Within ML-r²SCAN, amorphous Mo65B18Ta11Si6 (remark: a learned potential made the glass) is found to have a ⟨CN⟩ of 12.2. Y₀.₅₈Ti₀.₄₂ metallic glass was studied in ML-r²SCAN (remark: a learned potential made the glass), where its ⟨CN⟩ equals 11.9.